Surrogate-model predictions

formula	theory	remark	work of separation [J/m2]
F4̄3m GaP(110)/Cmce BaB₂Se₆(001)	ML-predicted r2SCAN+rVV10	-	0.3
I4/mcm Co₂B(101)/R3̄c Zr₃O(112̄3)	ML-predicted r2SCAN+rVV10	-	4.6
P4/nmm AgLaOS(001)/Pnma BiCuS₂(001)	ML-predicted r2SCAN+rVV10	-	0.9
Im3̄m Mo(100)/Pm3̄n Nb₃Pt(100)	ML-predicted r2SCAN+rVV10	-	4.9
R3̄m As(0001)/I4₁/amd TiO₂(101)	ML-predicted r2SCAN+rVV10	this method failed a lab check: work of separation	0.3
P2/c GdTaO₄(010)/I4/mmm Tb₂O₂Te(103)	ML-predicted r2SCAN+rVV10	-	1
Pm3̄m LaPd₃(100)/I4/mcm Ta₂B(211)	ML-predicted r2SCAN+rVV10	-	4.3
P4₂/mnm IrO₂(110)/P3̄m1 SrMg₂As₂(0001)	ML-predicted r2SCAN+rVV10	this method failed a lab check: work of separation	2
P6₄22 TaSi₂(0001)/Pm3̄m BaSnO₃(110)	ML-predicted r2SCAN+rVV10	this method failed a lab check: work of separation	2.6
Pm3̄m YbHg(110)/Pnma NiSi(001)	ML-predicted r2SCAN+rVV10	-	2.4
P4/mmm TiAl(110)/Pnma BiCuS₂(001)	ML-predicted r2SCAN+rVV10	this method failed a lab check: work of separation	2
P4/nmm HfSiS(001) on Pm-3m Ni3Si(110)	ML-predicted r2SCAN+rVV10	-	2.3
Fd-3m LaRu2(111) on Fm-3m Pd(111)	ML-predicted r2SCAN+rVV10	-	3.6
Im3̄m Ra(110)/P3̄m1 TiTe₂(0001)	ML-predicted r2SCAN+rVV10	-	1.1
I4/mmm Mn₃Ga(001)/Cm AlGa₃N₄(010) [wurtzite (11-20)]	ML-predicted r2SCAN+rVV10	this method failed a lab check: work of separation	2.6
Im3̄m V(110)/Cmce KO(111)	ML-predicted r2SCAN+rVV10	this method failed a lab check: work of separation	0.5